Estimated by a model fitted to DFT

When the complex formed by substitutional Al on the Si site and substitutional Zr on the Si site (Al_Si–Zr_Si) in beta-Si3N4 (P6_3/m) is calculated with ML-HSE06 (remark: shallow levels aren't counted), the charge-state transition level (1-/2-) referenced to the VBM is 5.03 eV.
When the complex formed by substitutional W on the La site and an Al vacancy (W_La–V_Al) in rhombohedral perovskite AlLaO3 is calculated with surrogate HSE06 (remark: shallow levels aren't counted), the charge-state transition level (2-/3-) referenced to the VBM is 4.54 eV.
When Sb on Ga's site next to Zr on Ga's site in β-Ga2O3 (C2/m) is calculated with ML-HSE06 (remark: shallow levels aren't counted), the charge-state transition level (3+/1+) referenced to the VBM is 2.98 eV.
We ran estimated HSE06 on the complex formed by substitutional Ti and O at an interstitial site (Ti_C–O_i) in cubic diamond (C) (remark: shallow levels aren't counted) and found that its charge-state transition level (1+/0) referenced to the VBM is 1.31 eV.
When the complex formed by substitutional Ni on the Hf site and substitutional Si on the Hf site (Ni_Hf–Si_Hf) in monoclinic HfO2 is calculated with ML-HSE06 (remark: shallow levels aren't counted), the acceptor ionization energy (0/1-) is 1.63 eV.
We ran ML-estimated HSE06 on the complex formed by substitutional Be on the Si site and substitutional Mo on the C site (Be_Si–Mo_C) in 3C-SiC (remark: shallow levels aren't counted) and found that its charge-state transition level (1+/0) referenced to the VBM is 0.26 eV.
We ran ML-predicted HSE06 on the complex formed by substitutional Sn on the Ga site and a N self-interstitial (Sn_Ga–N_i) in hexagonal GaN (remark: shallow levels aren't counted) and found that its charge-state transition level (1+/0) referenced to the VBM is 1.79 eV.
We ran ML-predicted HSE06 on the complex formed by Cl at an interstitial site and Fe at an interstitial site (Cl_i–Fe_i) in diamond cubic Si (remark: shallow levels aren't counted) and found that its charge-state transition level (1+/0) referenced to the VBM is 0.98 eV.
We ran ML-predicted HSE06 on the complex formed by substitutional Sr on the Zr site and substitutional W on the Zr site (Sr_Zr–W_Zr) in m-ZrO2 (remark: shallow levels aren't counted) and found that its charge-state transition level (1-/2-) referenced to the VBM is 3.97 eV.
When the complex formed by substitutional Al on the B site and substitutional As on the B site (Al_B–As_B) in h-BN (P6_3/mmc) is calculated with ML-estimated HSE06 (remark: shallow levels aren't counted), the acceptor ionization energy (0/1-) is 4.86 eV.
We ran surrogate HSE06 on the complex formed by a Si vacancy and H at an interstitial site (V_Si–H_i) in alpha-quartz SiO2 (P3_221) (remark: shallow levels aren't counted) and found that its charge-state transition level (1-/2-) referenced to the VBM is 4.89 eV.
We ran ML-HSE06 on the complex formed by substitutional Mg on the Al site and substitutional S on the O site (Mg_Al–S_O) in theta-Al2O3 (C2/m) (remark: shallow levels aren't counted) and found that its charge-state transition level (2+/1+) referenced to the VBM is 0.94 eV.
When the complex formed by substitutional Cu on the Ti site and substitutional Sb on the Ti site (Cu_Ti–Sb_Ti) in rutile TiO2 is calculated with estimated HSE06 (remark: shallow levels aren't counted), the charge-state transition level (1-/2-) referenced to the VBM is 1.75 eV.
When the complex formed by substitutional Mo on the Ge site and substitutional Sb on the Ge site (Mo_Ge–Sb_Ge) in rutile GeO2 is calculated with ML-predicted HSE06 (remark: shallow levels aren't counted), the charge-state transition level (2+/1+) referenced to the VBM is 2.54 eV.
When the complex formed by substitutional Ta on the Zn site and Ni at an interstitial site (Ta_Zn–Ni_i) in wurtzite ZnO (P6_3mc) is calculated with surrogate HSE06 (remark: shallow levels aren't counted), the charge-state transition level (4+/3+) referenced to the VBM is 0.74 eV.
When Ni on Mg's site next to interstitial H in MgO (Fm-3m) is calculated with ML-estimated HSE06 (remark: shallow levels aren't counted), the charge-state transition level (1-/2-) referenced to the VBM is 5.98 eV.